crystal  theory  remark  work of adhesion (at most twice the metal's surface energy) [J/m²]
Al3Sc(111)–Mo2N(101) (anti-anatase type) interface  ML-r²SCAN+rVV10  this method failed a lab check  3.07
Zn(0001)–Ta-terminated Ta2N(0001) (ε-Fe2N type) interface  ML-r²SCAN+rVV10  this method failed a lab check  1.13
V(110)–LiTaO3(10−10) (lithium niobate type) interface  ML-r²SCAN+rVV10  this method failed a lab check  2.35
CoAl(110)–In2O3(11−20) (corundum structure) interface  ML-r²SCAN+rVV10  this method failed a lab check  2.30
Pd(111)–Sc2O3(110) (bixbyite type) interface  ML-r²SCAN+rVV10  this method failed a lab check  1.37
Zn(0001)–In2O3(11−20) (corundum structure) interface  ML-r²SCAN+rVV10  this method failed a lab check  0.98
Pd(111)–B-terminated Mo2B(001) (CuAl2 type) interface  ML-r²SCAN+rVV10  this method failed a lab check  3.74
Ga(010)–CaO(001) (rock salt type) interface  ML-r²SCAN+rVV10  this method failed a lab check  0.66
Bi(0001)–TaB(101) (CrB type) interface  ML-r²SCAN+rVV10  this method failed a lab check  0.61
Zn(0001)–B-terminated Ta2B(001) (CuAl2 type) interface  ML-r²SCAN+rVV10  this method failed a lab check  1.16
W(110) on MgTiO3(0001) (ilmenite structure)  ML-r²SCAN+rVV10  this method failed a lab check  1.43
Zn(0001)–CdF2(111) (fluorite type) interface  ML-r²SCAN+rVV10  this method failed a lab check  0.51
Al(111)–LaScO3(001) (orthorhombic perovskite type) interface  ML-r²SCAN+rVV10  this method failed a lab check  1.27
Na(110) on NbN(001) (rock salt structure)  ML-r²SCAN+rVV10  this method failed a lab check  0.54
Os(0001)–SrMoO4(001) (scheelite type) interface  ML-r²SCAN+rVV10  this method failed a lab check  0.94
CuZn(110)–NaF(110) (rock salt type) interface  ML-r²SCAN+rVV10  this method failed a lab check  0.54